Typical ML-estimated fundamental gap of Cd0.99Be0.01Se: 2.18 electronvolts
We note that Ti0.97Ta0.03Se2 has an ML-estimated fundamental gap of 0.12 electronvolts.
For comparison, Ru0.95Pt0.05Se2 has an ML-estimated band gap energy of 0.63 electronvolts.
A: Tb2CuGe3.8Si0.2O12 has an ML-estimated E_g of 3.79 eV.
Ni0.9Fe0.1O is characterized by an ML-estimated forbidden gap of 3.55 eV.
Room-temperature ML-estimated band gap of In1.9Sc0.1O3: 4.14 eV
The ML-estimated band gap characteristic of Cu1.2Ag0.8CdSiS4 is 3.0 electronvolts.
props['ZrP0.25Ta0.75N3']['ML-estimated band gap'] = '2.29 electron-volts'